Machine-learning estimates, not calculations

Compound, Theory, Remark, Work of separation [J/m²]
Ge2ON2(100) (Cmc2_1) with a LiRhO2(10-14) (R-3m) overlayer, ML-predicted r2SCAN+rVV10, -, 1.7
InGaP2(100) (P-4m2) [zincblende (110)] with a Si3Ge(112) (P-4m2) [diamond structure (110)] overlayer, ML-predicted r2SCAN+rVV10, -, 2.47
Fm-3m YP(100) on P-3m1 Pr2O2Se(01-11), ML-predicted r2SCAN+rVV10, this method failed a lab check: work of separation, 1.14
NiMnSb(100) (F-43m) with a TiC(100) (Fm-3m) overlayer, ML-predicted r2SCAN+rVV10, -, 3.03
Pt2Si(100) (I4/mmm) with an Os(10-10) (P6_3/mmc) overlayer, ML-predicted r2SCAN+rVV10, -, 4.33
CuGaO2(01-12) (R-3m) with a BaCeO3(001) (Pnma) overlayer, ML-predicted r2SCAN+rVV10, -, 1.41
F-43m CdTe(110) on Pnma Sb2Se3(100), ML-predicted r2SCAN+rVV10, -, 0.21
AlP(111)A (F-43m) with a Mg2V2O7(001) (P-1) overlayer, ML-predicted r2SCAN+rVV10, -, 1.32
P63/mmc Zr3Al3C5(0001) on Fm-3m SrSe(100), ML-predicted r2SCAN+rVV10, this method failed a lab check: work of separation, 0.66
PrMg2(111) (Fd-3m) with a C(0001) (P6_3/mmc) overlayer, ML-predicted r2SCAN+rVV10, -, 0.83
Ir(110) (Fm-3m) with a TiAlN2(110) (P4/mmm) [rock salt (100)] overlayer, ML-predicted r2SCAN+rVV10, -, 3.27
GaN(10-10) (P6_3mc) with a K(100) (Im-3m) overlayer, ML-predicted r2SCAN+rVV10, this method failed a lab check: work of separation, 0.92